Predictions of a model fitted to DFT for possibly hypothetical materials (not calculations)

| Compound | Symmetry | Method | Fröhlich coupling constant α for electrons |
|---|---|---|---|
| Ca2Sb2O7 | Cmc21 | ML-DFT (r2SCAN) | 2.09 |
| DyKTe2 | R-3m | ML-r2SCAN+rVV10 and r2SCAN | 1.56 |
| MgAl2GeN4 | I-42m | ML-DFT (r2SCAN) | 0.65 |
| KZnF3 | Pm-3m | ML-DFT (r2SCAN) | 4.0 |
| MgSr2Sb2 | Ibam | ML-r2SCAN+rVV10 and r2SCAN | 1.06 |
| TiHf2Zn3O9 | P-3m1 | ML-DFT (r2SCAN) | 3.44 |
| Ca3In2As4 | Pnnm | ML-DFT (r2SCAN) | 0.39 |
| Zn2Ca3Sr2Se7 | Cc | ML-DFT (r2SCAN) | 1.53 |
| ZnCu2CTe2Se2 | C2 | ML-DFT (r2SCAN) | 0.238 |
| Li2ScIO6 | R3 | ML-DFT (r2SCAN) | 2.48 |
| Be3MgSe4 | I-42m | ML-r2SCAN+rVV10 and r2SCAN | 0.56 |
| Bi3Zn3Ti9Hf2H3O31 | P2_12_12_1 | ML-DFT (r2SCAN) | 5.0 |
| Al2HgS4 | Cccm | ML-r2SCAN+rVV10 and r2SCAN | 1.20 |
| CaB2O4 | Cmcm | ML-DFT (r2SCAN) | 2.96 |
| Cr2HfO8 | Pmn2_1 | ML-DFT (r2SCAN) | 4.0 |
| AlScBa2S5 | Cmc2_1 | ML-r2SCAN+rVV10 and r2SCAN | 1.90 |